# Estimates from a network trained on simulations for materials that may not exist (not simulated directly)

With ML-DFT (r2SCAN), we obtain for Sc5MgAu4 [Immm] a shear modulus of 36 GPa.
With ML-DFT (r2SCAN), we obtain for Y2Ru2Ge2C [C2/m] a shear modulus of 66 GPa.
Calculations on FeZnCu2(1 0 0) surface [P4/mmm] with ML-r2SCAN+rVV10 yield a surface energy of 2.1 J/m².
Calculations on ZnGeO3(11-23) surface [R-3] (from the bulk band edges) with ML-hybrid DFT (HSE06) yield an ionization potential of 8.7 eV.
Calculations on a-In0.38Sn0.3La0.17Zr0.15O1.725 with ML-r2SCAN+rVV10 (remark: a learned potential made the glass) yield a Young's modulus of 109 GPa.
With ML-DFT (r2SCAN), we obtain for SrMnSiO5(0 0 1) surface [Cmce] (from the bulk band edges) an ionization potential of 6.5 eV.
Calculations on La2Zr2O5Se2 [I4/mmm] (at T = 300 K) with ML-DFT (r2SCAN) yield an isotopically pure lattice thermal conductivity of 7 W/(m K).
With ML-hybrid DFT (HSE06), we obtain for Ba2RbAsS5 [Cmc21] an electronic permittivity of 4.4.
With ML-DFT (r2SCAN), we obtain for CsSnS3 [P-1] (remark: without LO-TO splitting) a highest zone-center phonon frequency of 427 cm⁻¹.
Calculations on C4H4N6S4Zn [P212121] with ML-r2SCAN+rVV10 yield a bulk modulus of 17 GPa.
With ML-DFT (r2SCAN), we obtain for CaPdPt2O6 [C2/c] (remark: without LO-TO splitting) a highest zone-center phonon frequency of 683 cm⁻¹.
With ML-r2SCAN+rVV10, we obtain for InBi2SbTe6 [Fdd2] (remark: without LO-TO splitting) a highest zone-center phonon frequency of 156 cm⁻¹.
Calculations on the F-43m BN(100)/P42/mnm ZnF2(100) heterointerface with ML-r2SCAN+rVV10 with HSE06 band edges yield a valence offset (film less substrate) of 3.2 eV.
Calculations on WIr3 deposited on O-terminated diamond(111) with ML-r2SCAN with HSE06 band edges (remark: this method failed a lab check) yield an electron barrier of 3.7 eV.
Calculations on Pm-3m ScF3(110) contacted by P-6m2 NbN(10-10) with ML-r2SCAN+rVV10 with HSE06 band edges (remark: this method failed a lab check) yield an electron barrier of 3.3 eV.
Calculations on Mg2Ni4C(1 1 0) surface [Fd-3m] with ML-DFT (r2SCAN) yield a work function of 4.1 eV.